Estimates, from a fitted model

Columns: ML-estimated band gap E_g [eV]; ML-estimated linear coefficient of thermal expansion [10⁻⁶/K]; ML-estimated melting point [K]
DyBr<sub>0.08</sub>Cl<sub>0.92</sub>O: 5.6 16.1 1700
Cl<sub>0.8</sub>H<sub>0.2</sub>F<sub>3</sub>: 4.7 41.2 170
Tl<sub>2</sub>Mo<sub>3</sub>Se<sub>3</sub>O<sub>16</sub>: 2.9 20.4 860
triclinic K<sub>2</sub>GeTe<sub>3</sub> [P-1]: 1.2 31.0 820
F6KRb2Y: 9.7 25.8 1300
In<sub>21</sub>CdC<sub>11</sub>N<sub>11</sub>: 1.0 8.0 1300
Rb2Hf3O7: 5.1 7.9 2200
InO<sub>2</sub>: 3.1 8.0 1800
MgAg<sub>2</sub>F<sub>4</sub>: 4.1 18.0 940
Yb<sub>0.2</sub>Zn<sub>3</sub>B<sub>1.8</sub>O<sub>6</sub>: 2.9 6.8 1500
SnSe<sub>0.03</sub>S<sub>0.97</sub>: 1.1 15.2 1100
Tl<sub>2</sub>Te<sub>3</sub>Si: 0.8 20.9 750
Cs<sub>2</sub>Cu<sub>1.94</sub>Ag<sub>0.06</sub>GeSe<sub>4</sub>: 1.9 22.8 1100
K8V3Ag3O13: 2.7 23.0 1000
IrNF: 1.4 8.1 1300
CrSbO<sub>2</sub>S: 1.3 9.5 1300
Ba<sub>3</sub>SnSb<sub>1.7</sub>Bi<sub>0.3</sub>Se<sub>8</sub>: 1.0 15.7 1200
CsLaCdS<sub>3</sub>: 3.3 17.7 1400
Zn(BiS<sub>2</sub>)<sub>2</sub>: 1.4 13.1 1000
Tl<sub>2</sub>FeClO<sub>4</sub>: 1.9 11.8 1200
Ba<sub>4</sub>Si<sub>3</sub>S<sub>9</sub>Cl<sub>2</sub>: 3.8 16.3 1300
Sn<sub>0.5</sub>Te<sub>0.5</sub>Br<sub>4</sub>: 2.5 31.5 440
Ge<sub>0.05</sub>Fe<sub>0.95</sub>Se: 0.9 16.4 1200
SrCu(BSe2)3: 2.2 12.5 1100